Estimates, from a fitted model

Recall: the ML-estimated formation enthalpy of EuCu is -0.15 eV/atom.
Recall: the ML-estimated formation enthalpy of Dy3PrS6 is -2.36 eV/atom.
Recall: the ML-estimated formation enthalpy of AsAl2 is -0.24 eV/atom.
Recall: the ML-estimated formation enthalpy of HCdN [F-43m, #216] is 0.04 eV/atom.
Recall: the ML-estimated formation enthalpy of SnTeO5 is -1.58 eV/atom.
Recall: the ML-estimated formation enthalpy of Er3Ga18Mo6W10 is -0.10 eV/atom.
Recall: the ML-estimated formation enthalpy of La3W4Sn13 is -0.27 eV/atom.
Recall: the ML-estimated formation enthalpy of SrH4Br2O2 is -1.55 eV/atom.
Recall: the ML-estimated formation enthalpy of MoAl0.8Cu1.2 is -0.24 eV/atom.